ML-r2SCAN shifted to the HSE06 gap gives Mg16Sm3SiGeTeS22 (P63, hexagonal) an onset of direct absorption at 10 per μm of 2.22 eV.